Note: every value here is a machine-learned estimate of the named method's result; none was calculated or measured. Some random noise has been added.

ML-predicted HSE06 predicts the pair dissociation energy (energy needed to split the neutral pair into isolated neutral defects) for the first-neighbour pair formed by one Nb atom in an interstitial position and the Li_i defect in SiGe, ordered as zinc blende (the real alloy is random) to be 0.9 eV.
Result for a film of In(101) on B-ended aluminium diboride-type TaB2(0001) with Cr at a dose of 1.2e15 cm^-2 at the interface (remark: not checked against measurements), ML-predicted r2SCAN level, work of separation (relaxed separated slabs minus the joined interface, per unit area, with the impurity on its preferred side): about 2.4 J/m².
With ML-predicted r2SCAN, the relaxed separation energy per unit area for Ag(111) bonded to TeO2(101) (paratellurite structure) with Cl at 0.75 monolayer coverage in between (remark: not checked against measurements) is about 0.1 J/m².
Property: pair dissociation energy (energy needed to split the neutral pair into isolated neutral defects); system: the 1NN complex of a single Na interstitial with substitutional Se on the N site in β-Si3N4; ML-predicted HSE06 value: 0.23 eV.
Question: For Be at a site normally held by Si at an interface site in the amorphous Hf0.5Zr0.5O1.45N0.36/Si(001) stack (remark: an idealized interface; a learned potential made the glass), what is the segregation energy (energy change on moving the dopant from inside the semiconductor to its most stable interface site) in ML-predicted r2SCAN? Answer: -0.2 eV.
Next is an extra Nb atom between lattice sites held at a vacancy decorated with four Te on adjacent substitutional sites in germanium (remark: all defects neutral), where ML-predicted HSE06 puts the interstitial-to-cluster binding energy at 1.2 eV.
If you need the best-site segregation energy (interface minus semiconductor interior) for Al on a host lattice site where Re meets SiGe(110) (remark: an idealized interface), ML-predicted r2SCAN gives -1.0 eV.
